Machine-learning estimates, not calculations

Pbcn Mo2C(111) on I4/mmm SrGa4(101) / ML-estimated r2SCAN+rVV10 / work of separation (WoS) 3.13 J/m²
orthorhombic Zr2Se(100) on a hexagonal Mg3BN3(10-10) substrate / ML-estimated r2SCAN+rVV10 (remark: this method failed a lab check: work of separation) / work of separation (WoS) 1.85 J/m²
hexagonal YCu5(10-10) on a tetragonal NbPd3(001) substrate / ML-estimated r2SCAN+rVV10 / work of separation (WoS) 3.5 J/m²
R-3m RbTbS2(10-14) on P42/nmc ZrO2(101) / ML-estimated r2SCAN+rVV10 / work of separation (WoS) 0.67 J/m²